Neural-network predictions for known or invented materials

## Mn5Cu4Ga9 [C2/m, No. 12]
ML-r²SCAN results
volume per atom: 14.0 Å^3/atom

## KGa2F6 [Fm-3m, No. 225]
ML-r²SCAN results
spectral reflectance R(λ) at 450 nm: 6.8 %